LaCu2Ge2 (space group P-1) was studied in ML-r2SCAN, where its Debye temperature T_D equals 330 K.

Within ML-r2SCAN+rVV10, In3AsO3 (space group Cm) is found to have a Debye temperature T_D of 246 K.

Within ML-r2SCAN, ScRu2Si4 (space group P4/mmm) is found to have a Debye temperature T_D of 453 K.

YMgIn2 (space group P4/mmm) was studied in ML-r2SCAN, where its Debye temperature T_D equals 311 K.

Within ML-r2SCAN, Sc6RhIn2 (space group P-62m) is found to have a Debye temperature T_D of 313 K.

Within ML-r2SCAN, LaTi12Al2Tl9O36 (space group Amm2) is found to have a Debye temperature T_D of 364 K.

BeCr2Te4 (space group Fd-3m) was studied in ML-r2SCAN, where its Debye temperature T_D equals 269 K.

Y4CoTe2Se (space group P2/m) was studied in ML-r2SCAN+rVV10, where its Debye temperature T_D equals 283 K.

TbRhIn (space group P-62m) was studied in ML-r2SCAN, where its Debye temperature T_D equals 216 K.

Within ML-r2SCAN, HfTiInAl (space group P4mm) is found to have a Debye temperature T_D of 349 K.

Within ML-r2SCAN, Hf3FeSn8 (space group R3m) is found to have a Debye temperature T_D of 242 K.

Zn8Ti (space group I4/mmm) was studied in ML-r2SCAN, where its Debye temperature T_D equals 291 K.

Within ML-r2SCAN+rVV10, Y4NP2 (space group Cmcm) is found to have a Debye temperature T_D of 413 K.

Hf6Sc2Ta3Cu8W (space group I-43m) was studied in ML-r2SCAN, where its Debye temperature T_D equals 292 K.

Ca8LiIn2 (space group C2/m) was studied in ML-r2SCAN, where its Debye temperature T_D equals 245 K.

Within ML-r2SCAN, LuPdIn (space group P-62m) is found to have a Debye temperature T_D of 216 K.